According to an ML model of an optimally tuned hybrid, Ba3Na3Si2B3Pb3O16 (space group Pc) has an estimated electronic band gap of 5.3 eV.
At the ML-HSEsol level, In15Ag16AmSe16S16 (space group C2) shows an estimated electronic band gap of 0.8 eV.
At the ML model of an optimally tuned hybrid with spin-orbit coupling level, BeMgSe2 (space group I-42d) shows an estimated electronic band gap of 4.4 eV.
At the ML-HSE06 level, SnZnMg2Rb2Sb4 (space group P21212) shows an estimated electronic band gap of 0.6 eV.
According to ML-HSE06, Zn2V3La8Ge2O9 (space group Cmcm) has an estimated electronic band gap of 0.0 eV.
At the ML-HSE06 level, Pd2Au2Ge (space group Imma) shows an estimated electronic band gap of 0.0 eV.
According to ML-HSE06, ZnBr2·H2S (space group Pnma) has an estimated electronic band gap of 5.1 eV.
At the ML-HSE06 level, CuTa2P6O21 (space group P21/c) shows an estimated electronic band gap of 4.1 eV.
According to an ML model of an optimally tuned hybrid with spin-orbit coupling, HgCdGe2As4 (space group I-4) has an estimated electronic band gap of 0.1 eV.
At the ML-G0W0 with spin-orbit coupling level, SnZr3O8 (space group Cmmm) shows an estimated electronic band gap of 5.0 eV.
According to ML-HSE06, Ag2Cr11Al11O34 (space group Ama2) has an estimated electronic band gap of 3.5 eV.
At the ML-HSE06 level, C28H34SbV4O12 (space group P-1) shows an estimated electronic band gap of 2.4 eV.
At the ML-HSE06 level, Co6CdO7 (space group R3) shows an estimated electronic band gap of 2.1 eV.
At the ML-HSE06 level, Ba7EuZnBi7Pt4 (space group C2/m) shows an estimated electronic band gap of 0.0 eV.
According to ML-HSE06, P7H10C7N4Cl2 (space group C2) has an estimated electronic band gap of 2.9 eV.
According to ML-DD-RSH-CAM with spin-orbit coupling, KCu2TaS4 (space group P-1) has an estimated electronic band gap of 3.7 eV.
According to ML-HSE06, Ni2Y2GeTe2P (space group R3) has an estimated electronic band gap of 0.0 eV.
At the ML-HSE06 level, Sr2CuB2O6 (space group C2/m) shows an estimated electronic band gap of 3.9 eV.
According to ML-GW (G0W0 from HSE06), SiAs2P2Au2Se9 (space group Cc) has an estimated electronic band gap of 2.3 eV.
At the ML-HSE06 level, ScLi3Rb2As2P6 (space group P4nc) shows an estimated electronic band gap of 1.2 eV.
At the ML-HSE06 level, Ru4Sr3As4 (space group C2/m) shows an estimated electronic band gap of 0.0 eV.
At the ML-HSE06 level, K3O3P (space group I4cm) shows an estimated electronic band gap of 2.6 eV.
According to ML-G0W0 with spin-orbit coupling, Ba4SiTe2 (space group I-42d) has an estimated electronic band gap of 1.3 eV.
According to ML-HSE06, Zn2YNaS4 (space group P-3m1) has an estimated electronic band gap of 3.0 eV.